Surrogate-model predictions

Q: What does ML-HSE06 give for the nearest-neighbour configuration of Sr substituting for Zr and As on the Zr sublattice in monoclinic ZrO2 (remark: shallow levels aren't counted)?
A: The CBM-referenced depth of ε(-1/-3) is 1.59 eV.